## Fe4O3(PO4)2 in P-1
ML-r²SCAN+U results
minimum lattice thermal conductivity: 1.73 W/(m K)

## Ir2CuAl8 in Immm
ML-r²SCAN results
remark: probably metallic, and in good metals electrons carry most of the heat
minimum lattice thermal conductivity: 1.11 W/(m K)

## La2Cu4SrGa3 in R-3m
ML-r²SCAN results
remark: probably metallic, and in good metals electrons carry most of the heat
minimum lattice thermal conductivity: 0.516 W/(m K)

## Hf2Ni2Ir2ZnAl in P-4m2
ML-r²SCAN results
remark: probably metallic, and in good metals electrons carry most of the heat
minimum lattice thermal conductivity: 0.747 W/(m K)

## ErZnSi in Pnma
ML-r²SCAN results
remark: probably metallic, and in good metals electrons carry most of the heat
minimum lattice thermal conductivity: 0.85 W/(m K)

## Ba5TeS4 in I4/m
ML-r²SCAN results
minimum lattice thermal conductivity: 0.452 W/(m K)

## V6TeAs in Pm-3
ML-r²SCAN results
remark: probably metallic, and in good metals electrons carry most of the heat
minimum lattice thermal conductivity: 1.38 W/(m K)

## Pt5Hf in Cmmm
ML-r²SCAN results
remark: probably metallic, and in good metals electrons carry most of the heat
minimum lattice thermal conductivity: 0.737 W/(m K)